Estimated by a model fitted to DFT

| crystal | functional | remark | ideal work of separation [J/m^2] |
|---|---|---|---|
| Fm3̄m Pt (111) deposited on Pm3̄m CsPbBr₃ (110) | estimated r2SCAN+rVV10 | this method failed a lab check: work of separation | 0.9 |